Surrogate-model predictions

Ni(100) (Fm3̄m) on GaAs(100) (F4̄3m) by ML-r²SCAN+rVV10 (remark: this method failed a lab check: work of separation) → work of separation 3.25 J m-2
Cmcm Sr3Sn2O7(100) on R-3m NaHoS2(10-14) by ML-r²SCAN+rVV10 → work of separation 1.21 J m-2
ZrSi(111) (Cmcm) on Nb(100) (Im3̄m) by ML-r²SCAN+rVV10 → work of separation 3.48 J m-2
P6/mmm MgB2(10-10) on P-3m1 MgO2H2(0001) by ML-r²SCAN+rVV10 (remark: this method failed a lab check: work of separation) → work of separation 0.56 J m-2
P4/mbm Hf3Ge2(110) on Pm-3m K3OI(110) by ML-r²SCAN+rVV10 (remark: this method failed a lab check: work of separation) → work of separation 0.42 J m-2
Al3Sc(111) on KBr(110) (rock salt structure) by ML-r²SCAN+rVV10 (remark: this method failed a lab check: a work of adhesion's change between two substrates) → work of separation 0.39 J m-2
NiAl(110)/SnO₂(101) by ML-r²SCAN+rVV10 (remark: this method failed a lab check: a work of adhesion's change between two substrates) → work of separation 2.46 J m-2
NdAlO₃(101̄4) (R3̄c) on ZrO₂(110) (Fm3̄m) by ML-r²SCAN+rVV10 → work of separation 2.05 J m-2
R-3m PtCoO2(0001) on P42/mnm MgF2(110) by ML-r²SCAN+rVV10 (remark: this method failed a lab check: work of separation) → work of separation 1.27 J m-2
V(100) (Im3̄m) on NaScO₂(101̄4) (R3̄m) by ML-r²SCAN+rVV10 (remark: this method failed a lab check: work of separation) → work of separation 1.12 J m-2
Cd(0001)/Al-ended Nb₂AlC(0001) by ML-r²SCAN+rVV10 (remark: this method has passed no lab check, and failed one on pairs that react) → work of separation 1.83 J m-2
Im-3m Ta(110) on Pm-3m ScAl3(100) by ML-r²SCAN+rVV10 → work of separation 3.89 J m-2
Bi(0001)/Mo₂B(101) by ML-r²SCAN+rVV10 (remark: this method has passed no lab check, and failed one on pairs that react) → work of separation 1.89 J m-2
ZnPdF₆(0001) (R3̄) on Te₂O₅(101̄) (P2₁) by ML-r²SCAN+rVV10 → work of separation 0.72 J m-2
P-3m1 PtSe2(0001) on P-3m1 CaCd2As2(0001) by ML-r²SCAN+rVV10 (remark: this method failed a lab check: work of separation) → work of separation 0.49 J m-2
P6/mmm NbAu2(10-10) on Fm-3m Au(100) by ML-r²SCAN+rVV10 → work of separation 3.91 J m-2
HfS₃(001) (P2₁/m) on AlN(112̄0) (P6₃mc) by ML-r²SCAN+rVV10 → work of separation 0.41 J m-2
CoGe₂(110) (Cmce) on Sr₂In₂O₅(100) (Ima2) by ML-r²SCAN+rVV10 (remark: this method failed a lab check: work of separation) → work of separation 2.95 J m-2
Pt(100) (Fm3̄m) on CuInS₂(110) (I4̄2d) by ML-r²SCAN+rVV10 (remark: this method failed a lab check: work of separation) → work of separation 2.14 J m-2
Ca₃SiO(100) (Pnma) on Cu₃TaS₄(110) (P4̄3m) by ML-r²SCAN+rVV10 → work of separation 1.48 J m-2
PtSi(100) (Pnma) on Nb₃B₄(001) (Immm) by ML-r²SCAN+rVV10 → work of separation 4.07 J m-2
ThIr₅(0001) (P6/mmm) on CsS(010) (Immm) by ML-r²SCAN+rVV10 (remark: this method failed a lab check: work of separation) → work of separation 1.49 J m-2
Nb₅B₆(010) (Cmmm) on YPO₄(100) (I4₁/amd) by ML-r²SCAN+rVV10 (remark: this method failed a lab check: work of separation) → work of separation 1.4 J m-2
CuRhO₂(101̄4) (R3̄m) on CuInO₂(011̄2) (R3̄m) by ML-r²SCAN+rVV10 → work of separation 1.21 J m-2